At the ML-DFT-HSE06 level, W2Rb3Cl9 (P6_3/mmc, hexagonal) shows a high-frequency dielectric constant ε∞ of 3.1. According to ML-r2SCAN+rVV10 with HSE06 band edges, Bi2TeO6 (010) contacted by molybdenum (100) (remark: this method failed a lab check) has an electron barrier height of 0.2 eV. According to ML-r2SCAN+rVV10, AlTe6I3 (R-3c, rhombohedral) has a shear modulus of elasticity of 7 GPa. According to ML-DFT-r2SCAN, HgMg3Rb2Te5Se (I-42m, tetragonal) (temperature: 300) has a lattice contribution to the thermal conductivity at 300 K (directional average, single isotope per element, r2SCAN + BTE) of 0.5 W/(m·K). At the ML-DFT-r2SCAN level, RbBrF2 (P2_1, monoclinic) shows a me* of 3 m₀. At the ML-r2SCAN+rVV10 level, 1L tin diselenide contacted by tungsten disilicide (110) shows an ideal work of separation (unrelaxed) of 2.6 J/m2. According to ML-DFT-r2SCAN, a (131)-oriented Mg2Mn3SbO6 surface (C2/m, monoclinic) has an ionization potential of 3.6 eV. According to ML-DFT-HSE06, PdCs2I6 (I4/mmm, tetragonal) has a predicted band gap of 0.7 eV.